# Machine-learning estimates

Within ML-r²SCAN+rVV10 with HSE06 band edges, a film of TaAs(101) (I41md) on HfO2(101) (P42/nmc) (remark: this method failed a lab check) is found to have an electron barrier of 2.1 eV.
a film of PtSe2(0001) (P-3m1) on AlP(110) (F-43m) was studied in ML-r²SCAN+rVV10 with HSE06 band edges (remark: this method failed a lab check), where its electron barrier equals 0.9 eV.
Within ML-r²SCAN+rVV10 with HSE06 band edges, a film of Cu(100) (Fm-3m) on Gd3NbO7(010) (Cmcm) (remark: this method failed a lab check; 4f levels left out) is found to have an electron barrier of 1.7 eV.
Within ML-r²SCAN+rVV10 with HSE06 band edges, a film of CuAl(11-2) (C2/m) on MgTe2(100) (Pa-3) (remark: this method failed a lab check) is found to have an electron barrier of 1.1 eV.
Within ML-r²SCAN+rVV10 with HSE06 band edges, a film of Co2MnSi(110) (Fm-3m) on BiNbO4(010) (Pnna) (remark: this method failed a lab check) is found to have an electron barrier of 1.8 eV.
Fm-3m Pt(100) on Pm-3m KNiF3(100) was studied in ML-r²SCAN+rVV10 with HSE06 band edges (remark: this method failed a lab check), where its electron barrier equals 3.6 eV.
Within ML-r²SCAN+rVV10 with HSE06 band edges, I-4 Ni3P(110) on Fm-3m PbS(100) (remark: this method failed a lab check) is found to have an electron barrier of -0.1 eV.
Within ML-r²SCAN+rVV10 with HSE06 band edges, a film of PrPt2(110) (Fd-3m) on InP(110) (F-43m) (remark: this method failed a lab check; 4f levels left out) is found to have an electron barrier of 0.4 eV.
a film of Nb2GaC(0001) (P63/mmc) on Ga2AsP(112) (P-4m2) [zincblende (110)] was studied in ML-r²SCAN+rVV10 with HSE06 band edges (remark: this method failed a lab check), where its electron barrier equals 0.8 eV.
Within ML-r²SCAN+rVV10 with HSE06 band edges, I4/mcm Mo2B(001) on I4/mcm BaTe2(112), fit 2 (remark: this method failed a lab check) is found to have an electron barrier of 0.5 eV.
Within ML-r²SCAN+rVV10 with HSE06 band edges, a film of ZrMo2(111) (Fd-3m) on GeSb2Te4(0001) (R-3m) (remark: this method failed a lab check) is found to have an electron barrier of 0.1 eV.
a film of NiTe2(0001) (P-3m1) on LaYO3(001) (Pnma), lattice match 3 was studied in ML-r²SCAN+rVV10 with HSE06 band edges (remark: this method failed a lab check), where its electron barrier equals 4.3 eV.
Within ML-r²SCAN+rVV10 with HSE06 band edges, a film of Ag(110) (Fm-3m) on Ga2O3(100) (C2/m) (remark: this method failed a lab check) is found to have an electron barrier of 0.2 eV.
Within ML-r²SCAN+rVV10 with HSE06 band edges, a film of Fe(100) (Im-3m) on Sr3As4(110) (Fdd2) (remark: this method failed a lab check) is found to have an electron barrier of 0.5 eV.
Fm-3m Al(100) on P312 SrGeTeO6(11-20) was studied in ML-r²SCAN+rVV10 with HSE06 band edges (remark: this method failed a lab check), where its electron barrier equals 0.7 eV.
a film of YAg(100) (Pm-3m) on CaSnO3(0001) (R-3) was studied in ML-r²SCAN+rVV10 with HSE06 band edges (remark: this method failed a lab check), where its electron barrier equals -0.2 eV.
Within ML-r²SCAN+rVV10 with HSE06 band edges, a film of ThTe(111) (Pm-3m) on Ag2BaGeS4(100) (I-42m) (remark: this method failed a lab check) is found to have an electron barrier of 0.7 eV.
Within ML-r²SCAN+rVV10 with HSE06 band edges, a film of TaC(100) (Fm-3m) on La2Pd2O5(100) (P42/m) (remark: this method failed a lab check) is found to have an electron barrier of 0.6 eV.
a film of Sb(0001) (R-3m) on AgGaS2(101) (I-42d) was studied in ML-r²SCAN+rVV10 with HSE06 band edges (remark: this method failed a lab check), where its electron barrier equals 1.0 eV.
Within ML-r²SCAN+rVV10 with HSE06 band edges, a film of NbGe2(10-10) (P6222) on Lu2O3(110) (Ia-3) (remark: this method failed a lab check) is found to have an electron barrier of 1.7 eV.
a film of HfSi(210) (Pnma) on AlGaAs2(001) (P-4m2) [zincblende (100)] was studied in ML-r²SCAN+rVV10 with HSE06 band edges (remark: this method failed a lab check), where its electron barrier equals 1.1 eV.
Pnnm Pd2B(010) on I41/amd CaCrO4(100) was studied in ML-r²SCAN+rVV10 with HSE06 band edges (remark: this method failed a lab check), where its electron barrier equals 0.3 eV.
a film of RuAl(100) (Pm-3m) on SrTiO3(100) (Pm-3m) was studied in ML-r²SCAN+rVV10 with HSE06 band edges (remark: this method failed a lab check), where its electron barrier equals 0.7 eV.
P-6m2 WC(10-10) on Pnma LaBO3(100) was studied in ML-r²SCAN+rVV10 with HSE06 band edges (remark: this method failed a lab check), where its electron barrier equals 3.7 eV.